Rough figures, taken from calculations and perturbed at random

| crystal | case | theory | remark | complex binding energy (energy cost of separating the pair) for In<sub>Hf</sub>[0] + La<sub>Hf</sub>[0] ⇌ (In<sub>Hf</sub>–La<sub>Hf</sub>)[0] [eV] |
|---|---|---|---|---|
| monoclinic HfO<sub>2</sub> | nearest-neighbor La<sub>Hf</sub>–In<sub>Hf</sub> pair | approximate HSE | the host may rearrange around In_Hf–La_Hf(0) | 1.31 |